Estimates for ideal, clean interfaces

Formula	Theory	Remark	Work of interfacial separation [J/m2]
Ir$_{2}$Si(001) (Pnma)/MgBe$_{2}$N$_{2}$(0001) (P$\bar{3}$m1) stack	ML-r2SCAN+rVV10	this method failed a lab check: work of separation	1.54
Cmcm CaAg(001) on Cmc21 BaZnF4(110)	ML-r2SCAN+rVV10	this method failed a lab check: work of separation	1.53
Pd$_{4}$Se(100) (P$\bar{4}$2$_{1}$c)/Ir(110) (Fm$\bar{3}$m) stack	ML-r2SCAN+rVV10	-	4.23
Fe$_{3}$C(110) (Pnma)/CuAu(001) (P4/mmm) stack	ML-r2SCAN+rVV10	-	3.37
PtCoO$_{2}$(0001) (R$\bar{3}$m)/HoRh(110) (Pm$\bar{3}$m) stack	ML-r2SCAN+rVV10	-	5.22
Pm-3m SrHg(111) on Pm-3m ScPt(111)	ML-r2SCAN+rVV10	-	2.04
PtIn$_{2}$(110) (Fm$\bar{3}$m)/ScPdSb(110) (F$\bar{4}$3m) stack	ML-r2SCAN+rVV10	this method failed a lab check: work of separation	2.43
Lu(0001) (P6$_{3}$/mmc)/ZrRh$_{3}$(111) (Pm$\bar{3}$m) stack	ML-r2SCAN+rVV10	-	4.23
TaP(001) (I4$_{1}$md)/AcOBr(001) (P4/nmm) stack	ML-r2SCAN+rVV10	this method failed a lab check: work of separation	0.79
GaP(110) (F$\bar{4}$3m)/HgCdTe$_{2}$(112) (P$\bar{4}$m2) [zincblende (110)] stack	ML-r2SCAN+rVV10	-	0.61
ThSe(100) (Fm$\bar{3}$m)/KMgF$_{3}$(100) (Pm$\bar{3}$m) stack	ML-r2SCAN+rVV10	this method failed a lab check: work of separation	0.47
CaCrO$_{4}$(100) (I4$_{1}$/amd)/Ag$_{2}$GeS$_{3}$(100) (Cmc2$_{1}$) stack	ML-r2SCAN+rVV10	-	0.29
P42/nmc ZrO2(001) on Fd-3m Ca2Ta2O7(100)	ML-r2SCAN+rVV10	-	1.61
TaAs(101) (I4$_{1}$md)/Zr$_{5}$Te$_{6}$(10$\bar{1}$1) (P$\bar{3}$m1) stack	ML-r2SCAN+rVV10	-	1.49
P42/mnm IrO2(101) on P4/mmm NbRu(101)	ML-r2SCAN+rVV10	-	4.7
PdTe(10$\bar{1}$0) (P6$_{3}$/mmc)/Ca$_{3}$SnO(110) (Pm$\bar{3}$m) stack	ML-r2SCAN+rVV10	this method failed a lab check: work of separation	1.33
KNdS$_{2}$(0001) (R$\bar{3}$m)/RbI(110) (Fm$\bar{3}$m) stack	ML-r2SCAN+rVV10	-	0.29
Ta(110) (Im$\bar{3}$m)/Sr$_{2}$ZnN$_{2}$(001) (I4/mmm) stack	ML-r2SCAN+rVV10	this method failed a lab check: work of separation	1.99
Co$_{2}$FeAl(111) (Fm$\bar{3}$m)/CaCd$_{2}$As$_{2}$(0001) (P$\bar{3}$m1) stack	ML-r2SCAN+rVV10	this method failed a lab check: work of separation	1.73
Nb$_{3}$B$_{2}$(100) (P4/mbm)/Mo$_{2}$C(111) (Pbcn) stack	ML-r2SCAN+rVV10	-	4.97
Ni$_{3}$P(110) (I$\bar{4}$)/C(0001) (P6$_{3}$/mmc) stack	ML-r2SCAN+rVV10	-	0.4
LiPb(10$\bar{1}$1) (R$\bar{3}$m)/BaTiO$_{3}$(100) (P4mm) stack	ML-r2SCAN+rVV10	this method failed a lab check: work of separation	1.65
PdAs$_{2}$(111) (Pa$\bar{3}$)/Co(0001) (P6$_{3}$/mmc) stack	ML-r2SCAN+rVV10	-	2.9
CuS(0001) (P6$_{3}$/mmc)/SnS$_{2}$(0001) (P$\bar{3}$m1) stack	ML-r2SCAN+rVV10	this method failed a lab check: work of separation	1.14